V_Al migration in ZnAl3P4 (P-43m) (ion charge: 3, path: the easiest) was studied in ML-r2SCAN on a learned potential's paths, where its migration barrier Em equals 1.39 eV.
Within an ML model of the study of adsorption in HSE06+D4 (starting from r2SCAN's structures), a (01-13) slab of ordered Cd0.2Zn0.8Te (P3m1) is found to have a HSE06+D4 adsorption energy of sulfur of 0.50 eV.